README: all listed values are machine-learned estimates of what the stated method would give and should not be cited as calculations or measurements. Some random noise has been added.

Applied to Se on Ge's site next to interstitial F in zinc-blende SiGe (F-43m, an ordered alloy), ML-hybrid DFT (HSE06) gives the E$_b$ (neutral defects, > 0 is attractive) as about 1.8 eV.
Q: What is the ML-hybrid DFT (HSE06) pair binding energy (isolated defects minus complex) for neutral pair from neutral constituents for a cadmium–copper defect pair (Cd_{Si}–Cu_{i}) in Si? A: about 1.3 eV.
For the pairing energy (neutral pair from neutral constituents, > 0 is attractive) for a defect pair of a Se dopant on a Ge site and Na at an interstitial site in zinc-blende Si0.5Ge0.5 (modeled as an ordered alloy), the ML-hybrid DFT (HSE06) value is 0.43 eV.
Note that the ML-hybrid DFT (HSE06) pair binding energy for neutral pair from neutral constituents (positive if bound) for the (Cu_Ge–Fe_Ge) defect complex in Ge is 0.4 eV.
When S on Si's site next to interstitial Al in zinc-blende SiGe (F-43m, an ordered alloy) is treated with ML-hybrid DFT (HSE06), the binding energy (positive if they attract) (between neutral defects) is 2.4 eV.
The trapping energy (energy released when the neutral cluster binds one more neutral interstitial) obtained with ML-hybrid DFT (HSE06) for the complex formed when Pd at an interstitial site joins a vacancy with two Ge on neighbouring lattice sites in diamond cubic Si (Fd-3m) is about 4.0 eV.
Estimated binding energy of the complex (positive = bound) for neutral defects for a complex of B in an interstitial position and vanadium in an interstitial position in Si (silicon) (ML-hybrid DFT (HSE06)): 1.93 eV.
